A fitted model's guesses for real and hypothetical materials (not calculations).

ML-DFT-r2SCAN predicts that B3H10I3NO3Pb (C2) has a bandgap (r2SCAN, SOC not included) of 2.59 eV.
ML-DFT-r2SCAN gives Pt2B5O9F (Cc) a bandgap (r2SCAN, SOC not included) of 2.01 eV.
ML-DFT-r2SCAN gives RbPaI₆ (C2/m) a bandgap (r2SCAN, SOC not included) of 1.50 eV.
ML-DFT-r2SCAN gives MgGeN2 (Pna21) a bandgap (r2SCAN, SOC not included) of 3.36 eV.
ML-DFT-r2SCAN predicts that ordered Ba₀.₅Sr₀.₅GeO₂ (Cc) has a bandgap (r2SCAN, SOC not included) of 2.08 eV.
ML-DFT-r2SCAN gives Cd2OTe (P1) a bandgap (r2SCAN, SOC not included) of 0.21 eV.
ML-DFT-r2SCAN predicts that C₇H₉N₃S (P2₁/c) has a bandgap (r2SCAN, SOC not included) of 3.27 eV.
ML-DFT-r2SCAN gives K₃TlNbO₃F₃ (I4mm) a bandgap (r2SCAN, SOC not included) of 2.24 eV.
ML-DFT-r2SCAN predicts that Mg₂OsH₆ (Fm-3m) has a bandgap (r2SCAN, SOC not included) of 3.79 eV.
ML-DFT-r2SCAN predicts that C₆H₁₆Cl₂O₁₀Te₂Si₂ (P-1) has a bandgap (r2SCAN, SOC not included) of 4.45 eV.
ML-DFT-r2SCAN gives Co₁₁H₁₁F₅O₃P (P-1) a bandgap (r2SCAN, SOC not included) of 0.88 eV.
ML-DFT-r2SCAN gives ordered Ga₂Si₁.₅Ge₁.₅N₆ (P-4) a bandgap (r2SCAN, SOC not included) of 3.31 eV.
ML-DFT-r2SCAN gives SrAlIn₆AgO₄F₁₆ (P2₁/c) a bandgap (r2SCAN, SOC not included) of 1.61 eV.
ML-DFT-r2SCAN predicts that La₂ZnNiO₆ (C2/m) has a bandgap (r2SCAN, SOC not included) of 1.01 eV.
ML-DFT-r2SCAN gives Mo₆H₄PuF₃N₂Se (P-1) a bandgap (r2SCAN, SOC not included) of 0.53 eV.
ML-DFT-r2SCAN predicts that CsGeO(NO₄) (Pna2₁) has a bandgap (r2SCAN, SOC not included) of 3.49 eV.
ML-DFT-r2SCAN gives Rb₅Na₆MgBr₁₃ (P-1) a bandgap (r2SCAN, SOC not included) of 4.72 eV.
ML-DFT-r2SCAN predicts that NaCdPO4 (Pnma) has a bandgap (r2SCAN, SOC not included) of 3.75 eV.
ML-DFT-r2SCAN predicts that Se₁₉H₁₆Br₄O (Cc) has a bandgap (r2SCAN, SOC not included) of 1.96 eV.
ML-DFT-r2SCAN gives C₆H₁₂N₂O₄Pd (C2/m) a bandgap (r2SCAN, SOC not included) of 2.95 eV.
ML-DFT-r2SCAN predicts that SnGe₂O₄ (C2/c) has a bandgap (r2SCAN, SOC not included) of 2.10 eV.
ML-DFT-r2SCAN predicts that Ba₃O₂(O₂) (I4/mmm) has a bandgap (r2SCAN, SOC not included) of 2.07 eV.
ML-DFT-r2SCAN gives LiCrP₂Se₆ (C2) a bandgap (r2SCAN, SOC not included) of 1.39 eV.
ML-DFT-r2SCAN predicts that Fr6MnI8 (Fm-3m) has a bandgap (r2SCAN, SOC not included) of 3.44 eV.